# Properties predicted by machine learning for possibly hypothetical materials

| Formula | Symmetry | Functional | States at Fermi level with spin-orbit coupling [per eV per atom] |
|---|---|---|---|
| tetragonal Ga₂Ir₂MnCo₂Mg | P4̄m2 | ML-DFT-r2SCAN | 0.361 |
| triclinic Pt₂₁Ir₁₄Sn₄ | P1̄ | ML-DFT-r2SCAN | 0.95 |
| tetragonal InSr | I4₁/amd | ML-DFT-r2SCAN | 0.518 |
| rhombohedral NpGaNS | R3̄m | ML-DFT-r2SCAN | 0.232 |